Every entry in this file is a machine-learned estimate of what the listed functional would return, not a calculated or measured result. Some random noise has been added.

Our surrogate r2SCAN estimate of the segregation energy (negative when the best interface site is more stable than a site inside the semiconductor) for a single Zn atom replacing Ge at the interface between NiGa and Ge(001) (remark: an idealized interface) is about -0.7 eV.
The predicted pairing energy (isolated neutral defects minus neutral pair, positive if bound) for a complex of Cd occupying one Ge site and the Cr_Ge substitutional defect at nearest-neighbour separation in SiGe, ordered as zinc blende (the real alloy is random), using surrogate HSE06, is about 0.7 eV.
For the pair binding strength (energy by which the neutral pair lies below its separate neutral constituents) of a single O atom replacing As adjacent to Sc occupying one Al site in AlAs, surrogate HSE06 yields about 1.28 eV.
Applied to the O-on-S substitution adjacent to substitutional Cd on the Zn site in ZnS (F-43m), surrogate HSE06 gives the neutral binding energy (referenced to the two isolated neutral defects, positive if pairing is favoured) as 1.0 eV.
Turning to CuPd(110) on ZnGa2O4(001) (spinel structure) with a sheet density of 5.8e14 B atoms per cm² between them (remark: this method failed a lab check: a work of adhesion's change between two substrates), the surrogate r2SCAN+rVV10 relaxed work of adhesion amounts to 2.4 J/m².
Surrogate HSE06 | Bi on the La sublattice directly beside the Ga_La substitutional defect in hexagonal La2O3 (remark: all defects neutral) | pair binding energy | 0.2 eV
As for S occupying one N site immediately neighbouring the Zr interstitial in AlN, the pair binding energy (neutral charge states, negative if unbound) with surrogate HSE06 comes out at -0.9 eV.
Evaluating the pair binding energy (neutral charge states, negative if unbound) for the Sb-on-As substitution with an interstitial Pt atom as its nearest neighbour in In0.5Ga0.5As, with In and Ga in alternate (001) planes (the real alloy is mostly random) with surrogate HSE06 gives 0.6 eV.
As for Cu occupying one Ge site and the C-on-Si substitution side by side in SiGe (F-43m), the pairing energy (isolated neutral defects minus neutral pair, positive if bound) with surrogate HSE06 comes out at 0.39 eV.
The surrogate HSE06 data give the total binding energy (neutral cluster relative to all its separate neutral parts, positive if bound) for the vacancy-centred SbSn2V cluster in silicon as about 3.40 eV.
As for the complex formed when H at an interstitial site joins a vacancy decorated with three As on adjacent substitutional sites in Ge (remark: all defects neutral), the binding energy of the added interstitial with surrogate HSE06 comes out at 2.1 eV.
When the NiAl(110)/N-ended ε-TaN-type TaN(11-21) interface with B at an areal density of 8.6 nm^-2 (remark: this method has passed no lab check, and failed one on pairs that react) is treated with surrogate r2SCAN+rVV10, the relaxed work of separation (impurity left on the energetically preferred surface) is about 3.7 J/m².
Note on Cu occupying one Si site paired with Ru at an interstitial site at nearest-neighbour distance in SiGe, ordered as zinc blende (the real alloy is random): binding energy (neutral pair relative to its separate neutral parts, positive if bound) with surrogate HSE06 is 2.2 eV.
